Note: every value here is a machine-learned estimate of the named method's result; none was calculated or measured. Some random noise has been added.

The short answer is that the estimated HSE06 overall binding energy for the vacancy-centred Ga2S2V cluster in Si (Fd-3m) (remark: all defects neutral) is 8.0 eV.
For the defect in germanium made by adding the Pt interstitial to a vacancy with four Be on neighbouring lattice sites, we find the estimated HSE06 interstitial detachment energy (cost of moving the added interstitial far from the cluster, all species neutral) to be 3.5 eV.
The binding energy (drop in energy from two distant neutral defects to one neutral pair) obtained with estimated HSE06 for the nearest-neighbour pair of Sr at a site normally held by Si and an interstitial B atom in silicon is 3.7 eV.
Our estimated HSE06 estimate of the binding energy (cost of moving the two defects far apart, all species neutral) for interstitial Cl immediately neighbouring the C_i defect in Ge is 1.0 eV.
The pair binding energy (neutral charge states, negative if unbound) that estimated HSE06 assigns to the 1NN complex of Sr at a site normally held by Ge with the Y_Ge substitutional defect in Ge is about 2.5 eV.
For the interstitial binding energy (relative to the existing neutral cluster and a distant neutral interstitial, positive if bound) of the Ni interstitial added to the In4V complex in silicon, estimated HSE06 yields about 1.6 eV.
Estimated HSE06 | Ta at an interstitial site and S at a site normally held by Ge on neighbouring sites in SiGe, ordered as zinc blende (the real alloy is random) | defect-pair binding energy (all species neutral, positive for attraction) | about 1.60 eV
Density functional theory with estimated HSE06 puts the pairing energy (isolated neutral defects minus neutral pair, positive if bound) for Si (Fd-3m) containing one Ta atom in an interstitial position and the Ti_Si substitutional defect as nearest neighbours at 1.55 eV.
For Si (Fd-3m) containing Be substituting for Si and an extra Mn atom between lattice sites as nearest neighbours (remark: all defects neutral), the pair binding energy expected from estimated HSE06 is 2.12 eV.
The estimated HSE06 interstitial-to-cluster binding energy for a vacancy whose nearest neighbours include one Bi in germanium after capturing the Cl_i defect (remark: all defects neutral) is 2.5 eV.
[estimated HSE06] The defect-pair binding energy (all species neutral, positive for attraction) for the Ru-on-Ge substitution paired with one Ti atom in an interstitial position at nearest-neighbour distance in Ge (Fd-3m) is 2.1 eV.
Using estimated HSE06, we find that the binding energy for Si with Bi occupying one Si site sitting right next to interstitial O (remark: all defects neutral) is 0.51 eV.
Evaluating the defect-pair binding energy for a complex of N substituting for Si and the Pt-on-Si substitution at nearest-neighbour separation in SiGe (F-43m) (remark: all defects neutral) with estimated HSE06 gives 1.24 eV.
Checked the estimated HSE06 total vacancy-dopant binding energy for the vacancy-centred NZn2V cluster in Ge (Fd-3m) (remark: all defects neutral) and got 3.3 eV.
Applied to a defect pair in SiGe with Br substituting for Si next to one Ag atom in place of a host Si atom (remark: all defects neutral), estimated HSE06 gives the defect-pair binding energy as 1.53 eV.
Based on estimated HSE06, the binding energy of the added interstitial for a single N interstitial added to a vacant site bordered by one Te in substitutional positions in silicon (remark: all defects neutral) is estimated at 4.5 eV.
